ML estimates for materials that may not exist (not simulated directly):

| formula | space group | theory | G [GPa] |
|---|---|---|---|
| LaHf₃N₄ | R3̄m | ML-r2SCAN meta-GGA | 151 |
| La₁₆Mg₇SnIr₈O₄₈ | P1̄ | ML-r²SCAN+U | 62 |
| Ir₅Pd₂ | R3̄m | ML-r2SCAN meta-GGA | 144 |
| Mg₄GaPt₃Au₄ | C2 | ML-r2SCAN meta-GGA | 36.5 |
| Na3C6S | Pmmn | ML-r²SCAN+rVV10 | 51 |
| TiPtZn₄ | F4̄3m | ML-r2SCAN meta-GGA | 79 |
| Ca5Si | C2/m | ML-r2SCAN meta-GGA | 14.6 |
| InSbTe₄ | I4̄ | ML-r2SCAN meta-GGA | 8.6 |
| Mn₁₀Co₃Ni₂Sb₅ | C2/m | ML-DFT (PBEsol) | 63 |
| Sr₄Ag₃Au₅ | P3 | ML-r2SCAN meta-GGA | 19.3 |
| IrCu3H6 | Im-3m | ML-r²SCAN+rVV10 | 29.9 |
| CaTi₄(PO₄)₆ (calcium titanium phosphate) | R3̄ | ML-r²SCAN+U | 56 |